These calculated values have been blurred a little, so none is exact

| Formula | Symmetry | Case | Functional | Remark | Result |
|---|---|---|---|---|---|
| sapphire (aluminum oxide) | - | (Zn_Al + Hf_Al) complex | approximate HSE06 | - | transition level ε(-/0) measured from the VBM 7.34 eV |
| hafnia | Pca21 | (Si_Hf + C_O) complex | approximate HSE06 | the host may rearrange around C_O–Si_Hf(+6); C_O–Si_Hf(+6) may not be converged | transition level ε(4+/6+) measured from the VBM 2.03 eV |
| monoclinic gallium(III) oxide | - | (Zn_Ga + In_Ga) complex | approximate HSE06 | - | transition level ε(0/+) measured from the VBM 0.47 eV |
| monoclinic ZrO2 | P21/c | Cl on O's site next to La on Zr's site | approximate HSE06 | - | transition level ε(2+/4+) measured from the VBM 0.47 eV |
| 4H-silicon carbide | - | (Cl_C + As_Si) complex | approximate HSE06 | - | transition level ε(0/+) measured from the VBM 2.54 eV |